Estimates, from a fitted model

# ML-estimated elastic constant C44 [gigapascals]
Sc5Ge3 65
Mn0.98Ni0.0015Mg0.0085Hg0.01CO3 43.3
Fe0.78Y0.22 58
Pr2Ti2O7 [Fd-3m] 87
Rh0.36Pd0.64 107
Ni2Fe2GaMnPr 54
cubic Al6Er [Pm-3m] 40.9
Cs3Sb2F9 7.6
LaO6 15.8
V3W 42.2
CdZn2 27.7
cubic Ta0.07W0.93 [Im-3m] 154
hexagonal F2 [P6_3/mmc] 1.35
Mo2ZrEr3H3O14 36.5
Ru3Ge 107
cubic Al2.96Pt0.04In [P-43m] 20.2
Ni2O 59
lithium scandium tetrafluoride 38.9
SnHf3 46.5
Mn0.98Mg0.01Sr0.002Ca0.008CO3 43.6
CdSe2Cl0.168F0.072 14.9
FeNi2Au2 80
BaI0.1Br0.9F 21.4
Fe2Li5 13.3
cubic Tb2Te2O7 [Fd-3m] 42.5
Ag2GeSeO6 12.2
Al0.8Co3.16Mn3.16W0.88 124
SrKF3 17.0
EuTi0.78Nb0.22O3 98
Al0.09V0.91 52
KRb3Cr2O8 11.3
Re7W3 138